crystal	method	interface energy [J m-2]
LaGa2 on Si(110), with segregated Cl	ML-DFT-r2SCAN	0.12
4H-SiC(0001̄) covered by TiN	ML-DFT-r2SCAN	1.19
Ga₂AsSb(001) covered by Sc₃FeC₄	ML-DFT-r2SCAN	-0.17
InP(001) covered by VP	ML-DFT-r2SCAN	1.36
Si(111) covered by HfAl₃	ML-DFT-r2SCAN	1.10
Pd on CdSe(0001)	ML-DFT-r2SCAN	0.43
Rh2Ge on BAs(001)	ML-DFT-r2SCAN	0.77
Zr3Fe on O-terminated diamond(001)	ML-DFT-r2SCAN	-5.73
La3Se4 on AlN(0001)	ML-DFT-r2SCAN	1.90
AlP(110) covered by Ti₃SiC₂	ML-DFT-r2SCAN	-0.53
Si(110) covered by FeGe, with Li segregated at the interface	ML-DFT-r2SCAN	0.97
GaN(0001̄) covered by Sc₃FeC₄	ML-DFT-r2SCAN	0.15
Ga₂AsP(001) covered by Nb	ML-DFT-r2SCAN	-0.09
V3Ir on InAlP2(110)	ML-DFT-r2SCAN	1.06
V3Si on CdS(000-1)	ML-DFT-r2SCAN	0.18
α-Ga₂O₃(0001) covered by ErPt₃	ML-DFT-r2SCAN	0.12
ZnSe(001) covered by La₂Ni₃	ML-DFT-r2SCAN	-2.03
ZnO(0001) covered by YRh	ML-DFT-r2SCAN	-2.61
WGe2 on SiGe(110)	ML-DFT-r2SCAN	1.12
HfNi2Ga on Si(111)	ML-DFT-r2SCAN	0.01
4H-SiC(0001) covered by IrGa	ML-DFT-r2SCAN	1.02
ZnS(110) covered by Zr₂Cu	ML-DFT-r2SCAN	-0.91
ZnS(001) covered by Ti₅Si₃	ML-DFT-r2SCAN	0.24
Si(001) covered by EuSi₂, with Al segregated at the interface	ML-DFT-r2SCAN	1.08
SiGe(110) covered by BeCu	ML-DFT-r2SCAN	1.18
β-Ga₂O₃(100) covered by Sc₃CoC₄	ML-DFT-r2SCAN	-3.59
ZnO(0001̄) covered by Ni₃B	ML-DFT-r2SCAN	1.73
GaAs(001) covered by Pd₂As	ML-DFT-r2SCAN	0.67
InGaP₂(110) covered by ZrSi₂	ML-DFT-r2SCAN	0.32
Ti2Ga on AlN(10-10)	ML-DFT-r2SCAN	1.78
AlN(101̄0) covered by ScRh₃	ML-DFT-r2SCAN	1.62
TiNi on O-terminated diamond(001)	ML-DFT-r2SCAN	-5.57